Output of a DFT surrogate for possibly hypothetical materials (not simulated directly)

CdY4Ge3O13 [P63], at 300 K | ML-r²SCAN | ω at 50% κ_ph accumulation 53.3 cm-1